{"compound": "vanadium tetrafluoride (VF4)", "space_group": "I4/mmm", "method": "ML-r²SCAN+U", "remark": "without LO-TO splitting", "highest-frequency Γ mode without LO–TO splitting [cm^-1]": 755}
{"compound": "Ra2ScAlS5", "space_group": "Cmc21", "method": "ML-r²SCAN+rVV10", "remark": "without LO-TO splitting", "highest-frequency Γ mode without LO–TO splitting [cm^-1]": 497}
{"compound": "FeBi2F11", "space_group": "Ibam", "method": "ML-r²SCAN+U", "remark": "without LO-TO splitting", "highest-frequency Γ mode without LO–TO splitting [cm^-1]": 572}
{"compound": "Ba6Sr6HfTi10PtO36", "space_group": "P3m1", "method": "ML-r2SCAN", "remark": "without LO-TO splitting", "highest-frequency Γ mode without LO–TO splitting [cm^-1]": 839}
{"compound": "LuHg3P3", "space_group": "P63/mmc", "method": "ML-HSE06", "remark": "without LO-TO splitting", "highest-frequency Γ mode without LO–TO splitting [cm^-1]": 335}
{"compound": "Sr3CdO4", "space_group": "Pm-3m", "method": "ML-r2SCAN", "remark": "without LO-TO splitting", "highest-frequency Γ mode without LO–TO splitting [cm^-1]": 328}
{"compound": "Mg2SbF2(AsF4)", "space_group": "Cmcm", "method": "ML-r2SCAN", "remark": "without LO-TO splitting", "highest-frequency Γ mode without LO–TO splitting [cm^-1]": 573}
{"compound": "LiSrLaO3", "space_group": "Pnma", "method": "ML-r2SCAN", "remark": "without LO-TO splitting", "highest-frequency Γ mode without LO–TO splitting [cm^-1]": 607}
{"compound": "germanium(II) oxide (GeO)", "space_group": "Pca21", "method": "ML-r²SCAN+rVV10", "remark": "without LO-TO splitting", "highest-frequency Γ mode without LO–TO splitting [cm^-1]": 619}
{"compound": "BeCrO(BO3)", "space_group": "Pnma", "method": "ML-r²SCAN+U", "remark": "without LO-TO splitting", "highest-frequency Γ mode without LO–TO splitting [cm^-1]": 1379}
{"compound": "ordered InBTe0.25S1.75", "space_group": "P2", "method": "ML-HSE06", "remark": "without LO-TO splitting", "highest-frequency Γ mode without LO–TO splitting [cm^-1]": 887}
{"compound": "LaAcNb2O8", "space_group": "P1", "method": "ML-r2SCAN", "remark": "without LO-TO splitting", "highest-frequency Γ mode without LO–TO splitting [cm^-1]": 828}